Estimated by a model fitted to DFT

{"formula": "hexagonal La2O3", "case": "W substituting for La paired with F substituting for O at nearest-neighbour distance", "xc": "surrogate HSE06", "energy released by the reaction F_O(+1) + W_La(-2) → F_O–W_La(-1) [eV]": 0.53}